Formula	Theory	Electron Schottky barrier [eV]
Y(0001)/MgO(110)	ML-r²SCAN+rVV10 with HSE06 band edges	2.06